# ML estimates for real and hypothetical materials

[ML-r2SCAN+rVV10] nickel platinum arsenide (NiPtAs6) (space group C2/m): bare plasma frequency ωpl = 2.55 eV
[ML-r²SCAN] Ca5Ga9 (space group Cmcm): bare plasma frequency ωpl = 2.66 eV
[ML-r²SCAN] TiFePd2 intermetallic (space group P4/mmm): bare plasma frequency ωpl = 3.87 eV
[ML-r²SCAN] Ge2Cu9Rh (space group Pm): bare plasma frequency ωpl = 4.87 eV
[ML-r²SCAN] Pd3Au4Zn intermetallic (space group C2/m): bare plasma frequency ωpl = 5.92 eV
[ML-r²SCAN] Co3Zr2Eu9CO19 (space group C2/m): bare plasma frequency ωpl = 0.33 eV
[ML-r²SCAN] W2Co3Ge (space group P63/mmc): bare plasma frequency ωpl = 2.67 eV
[ML-r²SCAN] BaIr2In5 (space group Immm): bare plasma frequency ωpl = 3.95 eV
[ML-r2SCAN+rVV10] Sr4Sb15P5 (space group P4/mmm): bare plasma frequency ωpl = 3.81 eV
[ML-r²SCAN] ScAg5 intermetallic (space group Pmc21): bare plasma frequency ωpl = 4.45 eV
[ML-r2SCAN+rVV10] GeAuBi (space group P63/mmc): bare plasma frequency ωpl = 6.69 eV
[ML-r²SCAN] Y2Co2Si (space group Immm): bare plasma frequency ωpl = 2.90 eV
[ML-r²SCAN] EuMgZnCu9 intermetallic (space group Pm): bare plasma frequency ωpl = 4.38 eV
[ML-r²SCAN] terbium antimonide (Tb2Sb) (space group C2/m): bare plasma frequency ωpl = 2.23 eV
[ML-r²SCAN] Ta5TiMn5Rh intermetallic (space group C2/m): bare plasma frequency ωpl = 2.63 eV
[ML-r²SCAN] GeAs2Te5 (space group Pnma): bare plasma frequency ωpl = 1.19 eV
[ML-r²SCAN] ScHfNi2 intermetallic (space group Fm-3m): bare plasma frequency ωpl = 5.63 eV
[ML-r2SCAN+U] silver niobium oxide (Ag2NbO3) (space group P21/c): bare plasma frequency ωpl = 2.86 eV
[ML-r²SCAN] Sc2Rh3Fe3 intermetallic (space group R3m): bare plasma frequency ωpl = 3.28 eV
[ML-r²SCAN] Ti2Sn2Pd13Pt7 (space group Fmm2): bare plasma frequency ωpl = 2.95 eV
[ML-r²SCAN] rhenium osmium tungsten carbide (Re3Os3W2C4) (space group R3): bare plasma frequency ωpl = 3.40 eV
[ML-r2SCAN, from the Fermi surface] ZrBeSi (space group Pnma): average Drude plasma frequency = 2.30 eV
[ML-r²SCAN] TiInCu6AgRh (space group P2): bare plasma frequency ωpl = 3.32 eV
[ML-r²SCAN] RhTa4Al5 intermetallic (space group P4/mmm): bare plasma frequency ωpl = 5.00 eV
[ML-r²SCAN] PdCoRhLa3Ge3 (space group P-6): bare plasma frequency ωpl = 2.17 eV
[ML-r²SCAN] hafnium scandium cadmium boride (Hf3Sc9Cd8B16) (space group C2/m): bare plasma frequency ωpl = 3.13 eV
[ML-r²SCAN] BaCaCu (space group Cmcm): bare plasma frequency ωpl = 2.94 eV
[ML-r²SCAN] Hf8Zr4Mo3Ir9 intermetallic (space group P-4m2): bare plasma frequency ωpl = 3.18 eV
[ML-r²SCAN] LiLuSn intermetallic (space group P63mc): bare plasma frequency ωpl = 2.04 eV
[ML-r²SCAN] LaHfZn17 intermetallic (space group R3m): bare plasma frequency ωpl = 3.75 eV
[ML-r²SCAN] La3MgCoAg (space group Cmmm): bare plasma frequency ωpl = 3.10 eV
[ML-r²SCAN] La2YZnCo intermetallic (space group P4/mmm): bare plasma frequency ωpl = 3.62 eV